Surrogate-model predictions for real and hypothetical materials (not first-principles results).

1. monoclinic Ag2H2F5 (C2/m): ML-DFT-r2SCAN bulk modulus 41 GPa
2. hexagonal Sc3CuAl3Ge2 (P-62m): ML-DFT-r2SCAN bulk modulus 103 GPa
3. cubic Ba3Ca20Mg5Ga2 (I23): ML-DFT-r2SCAN bulk modulus 18 GPa
4. monoclinic K4Sn3GeS8 (C2): ML-r2SCAN+rVV10 bulk modulus 20 GPa
5. hexagonal MgCrB4 (P6/mmm): ML-DFT-r2SCAN bulk modulus 179 GPa
6. trigonal HfTi2Se6 (P-3m1): ML-r2SCAN+rVV10 bulk modulus 37 GPa
7. orthorhombic Mn4Ta3Po4Re3N16 (Amm2): ML-DFT-PBEsol bulk modulus 132 GPa
8. orthorhombic Eu3In5O12 (P212121): ML-DFT-r2SCAN bulk modulus 153 GPa
9. orthorhombic Sr10La10Ge11 (Fddd): ML-DFT-r2SCAN bulk modulus 40 GPa
10. rhombohedral LiCoV4O8 (R-3m): ML-DFT-r2SCAN bulk modulus 171 GPa
11. trigonal Ca2Bi2Se5 (P-3m1): ML-r2SCAN+rVV10 bulk modulus 37 GPa
12. tetragonal NiCu4Au4 (I4/mmm): ML-DFT-r2SCAN bulk modulus 162 GPa